Properties predicted by machine learning for real and hypothetical materials.

Task: estimate the ML-r2SCAN result for Rh with Pt in solid solution (550 K).
Answer: grain-boundary segregation free energy ΔG_seg -0.22 eV

Task: estimate the ML-r2SCAN+rVV10 result for the TaN-ended Ta2N (−12−11)–Rh (111) interface (remark: this method failed a lab check).
Answer: interface separation energy 5.09 J/m^2

Q: What does ML-r2SCAN+rVV10 give for RhNbO4 (010) [P2/c] covered by Sc2O3 (100) (remark: this method failed a lab check)?
A: The work of separation per unit area is 1.76 J/m^2.

Q: What does an ML model of a learned potential give for amorphous La-doped Ga2O3 (14 cation % La)?
A: The mass density is 4.61 g/cm³.

Task: estimate the ML-r2SCAN+rVV10 result for 1L WSSe (Se side down)/Tl (10-10).
Answer: unrelaxed W_sep 0.37 J/m^2

Q: What does ML-RPBE give for ZrZn2(105) (I4_1/amd)?
A: The E_ad of N using RPBE is -1.87 eV.

Task: estimate the ML model of the study of a defect (r2SCAN+rVV10, against HSE06's band edges, with one trapped carrier's self-interaction removed) result for a substitutional Sn impurity at the Mg site in ordered Mg0.75Cd0.25Se (I-42m) (remark: further charges may be stable).
Answer: energy of formation of the defect with the Fermi energy at the gap centre, in the growth limit that favours it 0.90 eV

Task: estimate the ML-r2SCAN+rVV10 result for ZnTe (111)B covered by PrPt2 (111), lattice match 2 (remark: this method failed a lab check).
Answer: work of separation per unit area 2.09 J/m^2

Task: estimate the ML-r2SCAN+rVV10 result for a-Si-O-Ti (29 at.% O and 15 at.% Ti, balance Si, mass density 2.510 g cm⁻³) (remark: a learned potential made the glass).
Answer: E_form -1.04 eV atom⁻¹

Task: estimate the ML model of a dielectric-dependent hybrid + spin-orbit coupling result for the junction between SrSnO3 and CaZrO3 on Ba0.5Pb0.5Sn0.5Ti0.5O3(001) (remark: this method failed a lab check).
Answer: valence band discontinuity ΔE_v (positive if higher in SrSnO3) -0.27 eV

Task: estimate the ML-r2SCAN result for a neutral Ta-site vacancy in Ta3Ge (I-4) (Ta-rich).
Answer: ΔE_f 2.44 eV

Q: What does ML-r2SCAN with HSE06 band edges give for the O self-interstitial in C9H12N2O3 (P-1) (remark: further charges may be stable)?
A: The acceptor ionization energy (-/0) is 2.67 eV.

Q: What does ML-r2SCAN give for K2TiF6 (P63mc)?
A: The electronic contribution to the dielectric constant is 2.18.

Task: estimate the ML-r2SCAN result for Pd3Sn on AlAs(110).
Answer: interfacial energy 0.58 J/m^2

Q: What does ML-r2SCAN give for a-SiO2/a-HfO2 (oxide layer: 50% Mo + 50% Zr) (remark: a learned potential made the glass; this method failed a lab check; the HfO2 is largely crystalline)?
A: The ΔV_T is -0.177 V.

Task: estimate the ML-r2SCAN result for CaLa2Zn3Ir3 (Immm).
Answer: estimated E_g 0.00 eV